{"formula": "a-Sn0.74In0.11Hf0.09Ge0.06O1.95", "xc": "ML-r2SCAN", "remark": "a learned potential made the glass", "static dielectric constant": 14.9}
{"formula": "trirutile zinc antimonate", "case": "Li dopant on a Zn site", "xc": "ML-HSE06", "remark": "further charges may be stable", "ε(-1/0) − E_v [eV]": 0.34}
{"formula": "Pm-3m RbHgF3(110) on Pnna GeAsSe(001), fit 2", "xc": "ML-r²SCAN+rVV10 with HSE06 band edges", "valence band lineup (RbHgF3 measured from GeAsSe) [eV]": -0.82}
{"formula": "I4/mcm SrS2(100) covered by Pna2_1 ZnSiN2(100)", "xc": "ML-r²SCAN+rVV10 with HSE06 band edges", "valence band lineup (ZnSiN2 measured from SrS2) [eV]": -1.93}